# Approximate values from a learned model (not calculations)

According to ML-r2SCAN+rVV10, In2O7Rb2Sc2 (P-31m, trigonal) has a r2SCAN-BTE orientationally averaged lattice thermal conductivity at 300 K in the isotopically pure limit of 6.7 W/m-K.
At the ML-r2SCAN with hybrid band edges level, the a-Y2O3/Si interface (remark: a learned potential made the glass; this method failed a lab check) shows a ΔE_c (Y2O3 relative to Si) of 1.57 eV.
At the ML model of a dielectric-dependent hybrid+SOC level, the β-(InxGa1−x)2O3 (x = 0.125)/β-AlxIn1−xGaO3 (x = 0.5) heterojunction (substrate: β-In0.5Ga1.5O3(001)) (remark: this method failed a lab check) shows a ΔE_c (β-Al0.5In0.5GaO3 relative to β-In0.25Ga1.75O3) of 0.19 eV.
At the ML-r2SCAN level, the Cu3Lu–a-Al2O3 interface, with 4.5 interfacial O atoms per nm² (remark: a learned potential made the glass; this method failed a lab check) shows an effective metal work function of 4.01 eV.